Machine-learning estimates, not calculations

According to ML-estimated HSE06, Ba on Hf's site next to Te on O's site in monoclinic HfO2 has a binding energy with the Fermi level at the host's own trapped hole's level of 0.98 eV.

At the surrogate r2SCAN level, the 0 state of substitutional S on the C sublattice diffusing with a C vacancy in SiC (4H) shows an energy barrier for diffusion (excluding formation) of 3.62 eV.